These calculated values have been blurred a little, so none is exact

We ran approximate hybrid DFT (HSE06) on Hf on Si's site next to a vacancy of N in beta-Si3N4 in P63/m and found that its ε(3+/+) − Ev is 0.38 eV.

When migration of the Fe interstitial in corundum alumina in R-3c, #167 (charge state +3, unpaired electrons: 1) is calculated with approximate DFT (r2SCAN) (remark: 1 of the search's elastic bands or relaxations gave no result, which could hide a lower path; If the spin changes on the way, to 3 unpaired electrons, the barrier in r2SCAN in the smaller cell could be as low as 3.35 eV; If the spin changes on the way, to 5 unpaired electrons, the barrier in r2SCAN could be as low as 2.87 eV; In HSE06 the form with 5 unpaired electrons is 0.38 eV lower, and its own barrier is 2.80 eV), the migration barrier height along [0 0 1] is 3.74 eV.

We ran approximate DFT (r2SCAN) on migration of the Ca interstitial in bulk 2H-tungsten diselenide in P6_3/mmc, #194 (charge state +2) (remark: r2SCAN's barrier changed by -0.26 eV from the smaller supercell to the larger, so it may not be converged in the cell's size) and found that its 2D migration barrier in the (0 0 1) plane is 1.11 eV.

When Na migration by the interstitial mechanism in ZrO2 in P21/c (monoclinic, charge +1) is calculated with approximate hybrid DFT (HSE06), the 2D migration barrier in the (-1 0 2) plane is 2.22 eV.

We ran approximate hybrid DFT (HSE06) on a pair made of Sc replacing Hf and Mg replacing Hf in monoclinic hafnium oxide and found that its ε(-/3-) − Ev is 1.69 eV.

We ran approximate hybrid DFT (HSE06) on a pair made of Zr replacing Y and Zr replacing Y in cubic yttrium oxide and found that its E_bind (neutral defects, isolated defects minus complex) is 0.88 eV.

When a pair made of interstitial O and Mg replacing Si in 4H-silicon carbide in P6_3mc, #186 is calculated with approximate hybrid DFT (HSE06), the E_bind ((Mg(Si)-O(i))[-] from Mg(Si)[-] + O(i)[0], isolated defects minus complex) is 1.46 eV.

When a pair made of interstitial H and Ga replacing Si in zinc-blende SiGe (chemically ordered alloy) is calculated with approximate hybrid DFT (HSE06), the E_bind ((Ga(Si)-H(i))[0] from Ga(Si)[-] + H(i)[+], isolated defects minus complex) is 0.3 eV.

We ran approximate hybrid DFT (HSE06) on a pair made of interstitial Li and substitutional Zn in silicon (Si) (remark: at or just beyond a band edge in HSE06) and found that its ε(+/0) − Ev is -0.12 eV.

When a pair made of a vacant Ga site and F replacing N in gallium nitride (GaN) is calculated with approximate hybrid DFT (HSE06), the E_bind (neutral defects, isolated defects minus complex) is 5.38 eV.

When a pair made of Mg replacing Hf and C replacing O in HZO (HfZrO4) in Pc, #7 (chemically ordered alloy) is calculated with approximate hybrid DFT (HSE06), the E_bind ((C(O)-Mg(Hf))[4-] from C(O)[2-] + Mg(Hf)[2-], isolated defects minus complex) is -1.29 eV.

When N on O's site next to Si on Hf's site in HfSiO4 in I41/amd is calculated with approximate hybrid DFT (HSE06), the ε(0/-) − Ev is 2.57 eV.